Surrogate-model predictions

formula & space group & system & theory & remark & result \\
\hline
rhombohedral yttrium oxyfluoride & - & Y-vacancy-assisted migration of Y-site Re, +1 charge state & estimated HSE06 hybrid DFT & - & migration barrier 3.41 eV \\
β-silicon nitride & - & (La_Si + Mg_Si) complex & ML-predicted HSE06 hybrid DFT & - & binding energy (La_Si′ + Mg_Si′′ -> (La_Si-Mg_Si)′′′, positive means attraction) -1.05 eV \\
baddeleyite-type hafnia & - & (Cd_Hf + Na_i) complex & ML-predicted HSE06 hybrid DFT & - & binding energy (neutral pair from neutral constituents, positive means attraction) 5.14 eV \\
diamond cubic Si & Fd-3m & As on Si's site next to interstitial vanadium (V, which isn't a vacancy) & ML-HSE06 hybrid DFT & - & binding energy (As_Si^{•} + vanadium_i^{×} + e⁻ -> (As_Si-vanadium_i)^{×}, positive means attraction) 0.49 eV \\
zinc blende boron arsenide & - & B-vacancy-assisted migration of B-site Cd, neutral & ML-estimated r2SCAN meta-GGA & - & migration barrier 3.83 eV \\
2H-tungsten diselenide & P63/mmc, No. 194 & (Ag_W + Si_Se) complex & ML-estimated HSE06 hybrid DFT & shallow levels aren't counted & E(2-/-) - E_VBM 1.05 eV \\
beta-gallium(III) oxide & - & (S_O + O_i) complex & ML-HSE06 hybrid DFT & - & binding energy (S_O^{×} + O_i′′ -> (S_O-O_i)′′, positive means attraction) 0.48 eV \\
zinc blende cadmium telluride & - & (Li_Cd + Li_i) complex & ML-HSE06 hybrid DFT & - & binding energy (Li_Cd′ + Li_i^{•} -> (Li_Cd-Li_i)^{×}, positive means attraction) 0.48 eV \\
alpha-gallium(III) nitride & - & (Ba_Ga + Fe_Ga) complex & estimated HSE06 hybrid DFT & - & binding energy (Ba_Ga′ + Fe_Ga^{×} -> (Ba_Ga-Fe_Ga)′, positive means attraction) 0.17 eV \\
zinc blende gallium antimonide & - & interstitial Pd (Pd_i) diffusion, +2 charge state & ML-predicted r2SCAN meta-GGA & - & migration barrier 0.58 eV \\
3C-silicon carbide & - & interstitial Ru (Ru_i) diffusion, +4 charge state & ML-estimated r2SCAN meta-GGA & - & migration barrier 3.37 eV \\
anatase titania & - & (La_Ti + Mg_Ti) complex & surrogate HSE06 hybrid DFT & - & binding energy (La_Ti′ + Mg_Ti′′ -> (La_Ti-Mg_Ti)′′′, positive means attraction) -0.13 eV \\
monoclinic zirconium dioxide & - & interstitial Re (Re_i) diffusion, +1 charge state & surrogate r2SCAN meta-GGA & - & migration barrier 3.15 eV \\
ZnSe & F-43m & Hf migration by the interstitial mechanism, zinc-blende, charge +1 & ML-predicted r2SCAN meta-GGA & - & migration barrier 1.23 eV \\
zinc blende SiGe & - & (Sc_Si + V_Ge) complex, ordered alloy phase & estimated HSE06 hybrid DFT & - & binding energy (Sc_Si′ + V_Ge′′ -> (Sc_Si-V_Ge)′′′, positive means attraction) 0.96 eV \\
wurtzite AlN & P63mc & Fe on Al's site next to Fe on Al's site & ML-predicted HSE06 hybrid DFT & - & binding energy (Fe_Al′ + Fe_Al′ -> (Fe_Al-Fe_Al)′′, positive means attraction) -0.31 eV \\
alpha-germanium & - & (B_Ge + O_Ge) complex & ML-predicted HSE06 hybrid DFT & - & binding energy (B_Ge′ + O_Ge^{•} -> (B_Ge-O_Ge)^{×}, positive means attraction) 0.4 eV \\
Si2N2O & Cmc21 & Mo migration by the interstitial mechanism, orthorhombic, charge +1 & ML-predicted r2SCAN meta-GGA & - & migration barrier 0.52 eV \\
B1 magnesia & - & (Zr_Mg + Cu_i) complex & ML-HSE06 hybrid DFT & - & binding energy (E_F at the CBM, positive means attraction) 0.99 eV \\
rhombohedral LAO & R-3c, No. 167 & (Cu_La + Si_Al) complex & estimated HSE06 hybrid DFT & shallow levels aren't counted & E(2+/3+) - E_VBM 0.04 eV \\
molybdenite (molybdenum disulphide) & P63/mmc, No. 194 & (Te_S + Co_i) complex & estimated HSE06 hybrid DFT & - & binding energy (neutral pair from neutral constituents, positive means attraction) -0.07 eV \\
C54 titanium disilicide & - & Ti-vacancy-assisted migration of Ti-site P & ML-r2SCAN meta-GGA & - & migration barrier 3.48 eV \\
B3 aluminum arsenide & - & (P_As + Sc_Al) complex & estimated HSE06 hybrid DFT & - & binding energy (P_As^{×} + Sc_Al^{×} -> (P_As-Sc_Al)^{×}, positive means attraction) 0.17 eV \\
cubic boron nitride & - & (Sn_B + O_i) complex & ML-predicted HSE06 hybrid DFT & - & binding energy (Sn_B^{•} + O_i^{×} -> (Sn_B-O_i)^{•}, positive means attraction) 0.09 eV \\